Surrogate-model predictions

hexagonal BN, Li in place of one B atom paired with O on the N site
functional: estimated HSE06
energy lowering upon pairing, Li_B(0) + O_N(+1) → Li_B–O_N(+1): 2.4 eV

zinc-blende InP (space group F-43m), Mn on In's site next to interstitial H
functional: ML-predicted HSE06
binding energy (positive if they attract) (between neutral defects): 1.72 eV

β-Si3N4 (space group P63/m), nearest-neighbour configuration of the Si vacancy and the Ga_Si substitutional defect
functional: surrogate HSE06
pair binding energy at total charge -5: -1.81 eV

cubic BAs (space group F-43m), nearest-neighbour pair of one Be atom in place of a host B atom and Na on the B sublattice
functional: surrogate HSE06
association energy for Be_B(-1) + Na_B(-2) → Be_B–Na_B(-3): -0.85 eV